Predictions of a model fitted to DFT for real and hypothetical materials (not first-principles results)

a-Se0.41Sb0.32As0.27 by ML-r2SCAN with HSE06's shift (remark: a learned potential made the glass; this method failed a lab check) → predicted Tauc-plot optical bandgap 0.98 eV
Sn2ScTaO6 (P21/m), (10-1) surface, from the bulk band edges by ML-DFT (r2SCAN) → ionization energy 5.07 eV
Mg3GeO2(BO3)2 (C2/m) by ML-r2SCAN+U → valence-band hole effective mass 4.5 m0
tetragonal strontium tungstate (001) deposited on rhombohedral RbLaSe2(10-14), fit 2 by ML-r2SCAN+rVV10 (remark: this method failed a lab check) → separation work 0.56 J m⁻²
NiW3O8 (No. 60) by ML-DFT (r2SCAN) → predicted bandgap 0.00 eV
CsBaSrTlTi4O12 (No. 25) by ML-hybrid DFT (HSE06) → formation energy -2.81 eV/atom
Na2KGaAs2(211) slab (No. 64), from the bulk band edges by ML-hybrid DFT (HSE06) → ionization energy 3.45 eV
Sr2ZnBiP (No. 11), Zn-site Li by ML-hybrid DFT (HSE06) (remark: further charges may be stable) → (0/−) acceptor level above the valence band 0.00 eV